Estimated by a model fitted to DFT

Pm-3m Pd3Sn(100)/Pm-3m TiIr3(100) interface | surrogate r2SCAN+rVV10 | separation work: 5.66 J m⁻²
P4_2/mnm RuO2(101)/P4/mmm CoPt(100) interface | surrogate r2SCAN+rVV10 | separation work: 2.9 J m⁻²